MgSnAsP [I212121], Sn vacancy, in the growth that favours it most | ML-r2SCAN with HSE06 band edges (remark: further charges may be stable) | E$_{f}$(q = +2, E$_{F}$ = E$_{VBM}$) 1.50 eV